Properties predicted by machine learning for known or invented materials:

Q: What does an ML model of a dielectric-dependent hybrid with spin–orbit coupling give for the Ca₀.₅Sr₀.₅SnO₃/KSb₀.₅Ta₀.₅O₃ heterojunction on a (001) LaAl₀.₅In₀.₅O₃ substrate (remark: this method failed a lab check)?
A: The conduction-band edge of the second layer above that of the first layer is 0.51 eV.

Q: What does an ML model of a dielectric-dependent hybrid with spin–orbit coupling give for the BaSnO₃/AgTaO₃ heterojunction on a (001) PbHfO₃ substrate (remark: this method failed a lab check)?
A: The conduction-band edge of the second layer above that of the first layer is 0.94 eV.

Task: estimate the ML model of a dielectric-dependent hybrid with spin–orbit coupling result for β-Al1.25In0.25Ga0.5O3/β-Al1.5In0.5O3 on β-Al0.5Ga1.5O3(001) (remark: this method failed a lab check).
Answer: conduction-band edge of the second layer above that of the first layer 0.12 eV

Q: What does an ML model of a dielectric-dependent hybrid with spin–orbit coupling give for β-Al1.5In0.5O3/β-Al1.25In0.5Ga0.25O3 on β-In2O3(001) (remark: this method failed a lab check)?
A: The conduction-band edge of the second layer above that of the first layer is -0.34 eV.

Q: What does an ML model of a dielectric-dependent hybrid with spin–orbit coupling give for Ba0.5Pb0.5HfO3/PbSnO3 on Ba0.5Sr0.5ZrO3(001) (remark: this method failed a lab check)?
A: The conduction-band edge of the second layer above that of the first layer is -1.39 eV.

Q: What does an ML model of a dielectric-dependent hybrid with spin–orbit coupling give for PbHfO3/La0.5Bi0.5LuO3 on PbSnO3(001) (remark: this method failed a lab check)?
A: The conduction-band edge of the second layer above that of the first layer is 0.61 eV.

Q: What does an ML model of a dielectric-dependent hybrid with spin–orbit coupling give for PbSnO3/BiLuO3 on LaYO3(001) (remark: this method failed a lab check)?
A: The conduction-band edge of the second layer above that of the first layer is 1.08 eV.

Q: What does an ML model of a dielectric-dependent hybrid with spin–orbit coupling give for the KSb₀.₇₅Ta₀.₂₅O₃/KTaO₃ heterojunction on a (001) GdScO₃ substrate (remark: this method failed a lab check)?
A: The conduction-band edge of the second layer above that of the first layer is 0.99 eV.